# Properties predicted by machine learning for real and hypothetical materials (not first-principles results)

When the (130) face of Nb₃V in Cmcm is calculated with an ML model of the study of adsorption in HSE06+D4 (starting from r2SCAN's structures), the ΔE_ads of S (HSE06-D4) is -3.74 eV.